Surrogate-model predictions for possibly hypothetical materials (not simulated directly):

With ML-r2SCAN+rVV10, we obtain for monolayer MoTe2 on Td-WTe2 a work per unit area to rigidly separate the interface of 0.29 J m⁻². With ML-r2SCAN+rVV10, we obtain for monolayer MoSe2 on PtTe2 a work per unit area to rigidly separate the interface of 0.28 J m⁻². Calculations on 1L WSi2N4/HfSiS with ML-r2SCAN+rVV10 yield a work per unit area to rigidly separate the interface of 0.32 J m⁻². Calculations on monolayer PtS2 on ZrTe2 with ML-r2SCAN+rVV10 yield a work per unit area to rigidly separate the interface of 0.25 J m⁻². Calculations on 1L bismuth oxyiodide/nickel(111) with ML-r2SCAN+rVV10 yield a work per unit area to rigidly separate the interface of 0.68 J m⁻². Calculations on 1L bismuth selenide/silver(110) with ML-r2SCAN+rVV10 yield a work per unit area to rigidly separate the interface of 0.84 J m⁻². With ML-r2SCAN+rVV10, we obtain for monolayer SnO on Ti3C2Cl2 a work per unit area to rigidly separate the interface of 0.19 J m⁻². Calculations on 1L bismuth oxychloride/copper(111) with ML-r2SCAN+rVV10 yield a work per unit area to rigidly separate the interface of 0.41 J m⁻². With ML-r2SCAN+rVV10, we obtain for 1L tin diselenide/zirconium carbide (100) a work per unit area to rigidly separate the interface of 0.89 J m⁻². With ML-r2SCAN+rVV10, we obtain for 1L hafnium diselenide/molybdenum(110) a work per unit area to rigidly separate the interface of 1.57 J m⁻². Calculations on monolayer SnS2 on Mg(0001) with ML-r2SCAN+rVV10 yield a work per unit area to rigidly separate the interface of 7.94 J m⁻². Calculations on monolayer Bi2Se3 on Cu(100) with ML-r2SCAN+rVV10 yield a work per unit area to rigidly separate the interface of 1.52 J m⁻². With ML-r2SCAN+rVV10, we obtain for monolayer WS2 on IrTe2 a work per unit area to rigidly separate the interface of 0.30 J m⁻². With ML-r2SCAN+rVV10, we obtain for 1L indium monoselenide/bismuth(0001) a work per unit area to rigidly separate the interface of 0.25 J m⁻². With ML-r2SCAN+rVV10, we obtain for 1L hafnium diselenide/zirconium(0001) a work per unit area to rigidly separate the interface of 2.17 J m⁻². Calculations on 1L MoSSe (Se side down)/lead(110) with ML-r2SCAN+rVV10 yield a work per unit area to rigidly separate the interface of 0.42 J m⁻². With ML-r2SCAN+rVV10, we obtain for monolayer Sb2Te3 on Zn(10-10) a work per unit area to rigidly separate the interface of 0.45 J m⁻². With ML-r2SCAN+rVV10, we obtain for 1L platinum diselenide/cadmium(10-10) a work per unit area to rigidly separate the interface of 0.50 J m⁻². With ML-r2SCAN+rVV10, we obtain for 1L molybdenum ditelluride/zirconium silicon selenide a work per unit area to rigidly separate the interface of 0.31 J m⁻². With ML-r2SCAN+rVV10, we obtain for monolayer MoSSe (Se side down) on AuAl2(111) a work per unit area to rigidly separate the interface of 0.58 J m⁻². With ML-r2SCAN+rVV10, we obtain for 1L tin diselenide/thallium(10-10) a work per unit area to rigidly separate the interface of 0.69 J m⁻². With ML-r2SCAN+rVV10, we obtain for 1L WSi2N4/copper(110) a work per unit area to rigidly separate the interface of 0.51 J m⁻². With ML-r2SCAN+rVV10, we obtain for 1L molybdenum disulfide/titanium diselenide a work per unit area to rigidly separate the interface of 0.28 J m⁻². With ML-r2SCAN+rVV10, we obtain for monolayer GaTe on RuAl(110) a work per unit area to rigidly separate the interface of 1.36 J m⁻².